Estimates for ideal, clean interfaces

formula  theory  remark  work of separation (WoS) [J/m2]
Fm-3m Fe3Si(110) on I-42d ZnGeP2(110)  ML-estimated r2SCAN+rVV10  this method failed a lab check: work of separation  2.35
NdZn(100) (Pm-3m)/NaYS2(10-14) (R-3m) junction  ML-estimated r2SCAN+rVV10  this method failed a lab check: work of separation  1.05